Surrogate-model predictions

[ML-r2SCAN+rVV10] ScRh3(100) deposited on CaF2(111) (remark: this method failed a lab check: work of separation): work per unit area to separate the interface into two free surfaces = 0.69 J/m2
[ML-r2SCAN+rVV10] Cmcm Zr3AlN(010) on Fm-3m Au(111): work per unit area to separate the interface into two free surfaces = 3.95 J/m2